Estimates from a network trained on simulations for known or invented materials (not first-principles results):

Compound	Symmetry	Case	Functional	Remark	Result
K2Na3InO4	P2_1/c	-	ML-r2SCAN	-	conduction-band effective mass 0.41 m_e
C9H8N2O7S	P-1	-	ML-r2SCAN+rVV10	-	ΔH_f -0.42 eV per atom
aluminum-antimony-tellurium-selenium glass (11 at.% Al, 11 at.% Sb, 68 at.% Te and 10 at.% Se)	-	-	ML-HSE06	a learned potential made the glass	estimated E_g (without band tails) 1.31 eV
ZnAs2O4	P2_1/c	Ni at the Zn position	ML-r2SCAN+rVV10 with HSE06 band edges	further charges may be stable	ε(0/+) − E_v 0.81 eV
LiRhSnO4	Imma	-	ML-r2SCAN	-	isotropic average of the lattice thermal conductivity tensor at 300 K without isotopic disorder (phonon Boltzmann equation, r2SCAN meta-GGA) 20.7 W/(m K)
SnGe3O8	P3221	(10-12) surface, from the bulk band edges	ML-HSE06	-	VBM depth below vacuum 9.85 eV
gallium-germanium-antimony-tellurium glass (9 at.% Ga, 31 at.% Ge, 10 at.% Sb and 50 at.% Te)	-	-	ML-HSE06	a learned potential made the glass	estimated E_g (without band tails) 1.30 eV
Al-Ge-La-Y-O glass (cation ratio Al:Ge:La:Y = 40:28:23:9)	-	-	ML-r2SCAN	a learned potential made the glass	estimated electronic gap counting tail states 4.05 eV
SrAl2As2	P6_3/mmc	-	ML-r2SCAN	-	estimated E_g 0.44 eV
tetragonal CuAlSe2(101)/face-centered cubic Au(111) interface, coincidence cell 3	-	-	ML-r2SCAN+rVV10	this method failed a lab check	ideal work of separation (W_sep) 1.10 J m-2
Li4Ti5S12	C2/c	(001) surface	ML-r2SCAN	-	VBM depth below vacuum 5.63 eV
ZnSTe (93.75% Te)–AlGaAs (68.75% Al) heterointerface on a (001) GaAs substrate	-	-	ML-HSE06 + SOC	this method failed a lab check	barrier height for electrons going from ZnS0.0625Te0.9375 to Al0.6875Ga0.3125As -0.27 eV
Mo(110) on Ca-terminated orthorhombic perovskite-structured CaSnO3(010)	-	-	ML-r2SCAN+rVV10	this method failed a lab check	separation work 1.35 J m-2
Na2Pt3S4	Fmmm	-	ML-HSE06	-	high-frequency dielectric constant ε_∞ 6.61
CeCo2Sn2	I4/mmm	-	ML-r2SCAN	-	estimated E_g 0.00 eV
calcium in hexagonal close-packed cobalt at 500 K	-	-	ML-r2SCAN	-	grain-boundary segregation free energy ΔG_seg -1.39 eV
V(110) on rutile-structured IrO2(101)	-	-	ML-r2SCAN+rVV10	this method failed a lab check	separation work 5.77 J m-2
Ca8ZrTi7O24	Aea2	F on O's site	ML-r2SCAN with HSE06 band edges	further charges may be stable	ε(0/+) − E_v 3.90 eV
Pd5RhAu3In	C2/m	(221) surface	ML-r2SCAN	-	work function Φ 5.04 eV
Nb7Cu5Si3Ag7B14	P6_3mc	(10-10) surface	ML-r2SCAN	-	surface energy γ 1.89 J m-2
amorphous In10Ag8Te82	-	-	ML-r2SCAN+rVV10	a learned potential made the glass	volumetric mass density 6.11 g cm⁻³
Fd-3m LaPt2(110) on P21/m Bi2In4S9(001)	-	-	ML-r2SCAN+rVV10 with HSE06 band edges	this method failed a lab check	n-type Schottky barrier 0.44 eV
orthorhombic PtGe2(110) deposited on tetragonal WO3(001)	-	-	ML-r2SCAN+rVV10 with HSE06 band edges	this method failed a lab check	n-type Schottky barrier -0.60 eV
Rh(111) on CrB-structured VB(101)	-	-	ML-r2SCAN+rVV10	this method failed a lab check	separation work 4.97 J m-2